Output of a DFT surrogate:

Compound & Functional & Remark & Result \\
\hline
melt-quenched amorphous Te₀.₅₅Ge₀.₁₈Se₀.₁₇Si₀.₁ & ML-r2SCAN+D3 & a learned potential made the glass & estimated gap without tail states 1.1 eV \\
amorphous Ta43Mg27Si19Al11 oxide & ML-DFT (r2SCAN) & a learned potential made the glass & estimated gap with tail states 3.9 eV \\
melt-quenched amorphous scandium aluminum silicon titanium oxynitride (Sc₀.₃₃Al₀.₃₁Si₀.₂₅Ti₀.₁₁O₁.₁₂N₀.₃₇₃) & ML-DFT (r2SCAN) & a learned potential made the glass & estimated gap with tail states 2.6 eV \\
melt-quenched amorphous Al₀.₃₈Y₀.₃₅Si₀.₂₇Ox & ML-DFT (r2SCAN) & a learned potential made the glass & estimated gap with tail states 4.5 eV \\
melt-quenched amorphous S₀.₃₄Se₀.₂₇Sb₀.₁₇Si₀.₁₂As₀.₁ & ML-hybrid DFT (HSE06) & a learned potential made the glass & estimated gap without tail states 2.5 eV \\
melt-quenched amorphous Te₀.₈Se₀.₁₃Sb₀.₀₇ & ML-r2SCAN+D3 & a learned potential made the glass & estimated gap without tail states 0.9 eV \\
melt-quenched amorphous S₀.₅₅Pb₀.₂₃Ge₀.₁₃Se₀.₀₉ & ML-r2SCAN+D3 & a learned potential made the glass & estimated gap without tail states 2.0 eV \\
melt-quenched amorphous lanthanum germanium oxynitride (La₀.₅₄Ge₀.₄₆O₀.₈₈₃N₀.₅₆₅) & ML-DFT (r2SCAN) & a learned potential made the glass & estimated gap with tail states 2.8 eV \\
amorphous Si43Sr26Al20Y11 oxide & ML-hybrid DFT (HSE06) & a learned potential made the glass & estimated gap with tail states 5.5 eV \\
melt-quenched amorphous Y₀.₇₆Si₀.₁₇Ta₀.₀₇Ox & ML-hybrid DFT (HSE06) & a learned potential made the glass & estimated gap with tail states 5.2 eV \\
melt-quenched amorphous Se₀.₃₆Ge₀.₃₂Te₀.₁₇Si₀.₁₅ & ML-r2SCAN+D3 & a learned potential made the glass & estimated gap without tail states 1.4 eV \\
melt-quenched amorphous silicon yttrium magnesium oxynitride (Si₀.₆₄Y₀.₁₈Mg₀.₁₈O₁.₅₇₉N₀.₁₀₁) & ML-hybrid DFT (HSE06) & a learned potential made the glass & estimated gap with tail states 5.1 eV \\
amorphous Ge22Ga13As13Te41Se11 & ML-hybrid DFT (HSE06) & a learned potential made the glass & estimated gap without tail states 1.5 eV \\
melt-quenched amorphous Se₀.₅Ge₀.₂₄As₀.₁₅Sb₀.₁₁ & ML-r2SCAN+D3 & a learned potential made the glass & estimated gap without tail states 1.5 eV \\
melt-quenched amorphous Ge₀.₄Se₀.₃₈Sb₀.₁₇Ga₀.₀₅ & ML-hybrid DFT (HSE06) & a learned potential made the glass & estimated gap without tail states 1.5 eV \\
melt-quenched amorphous Se₀.₈₃Ga₀.₁₇ & ML-r2SCAN+D3 & a learned potential made the glass & estimated gap without tail states 1.3 eV \\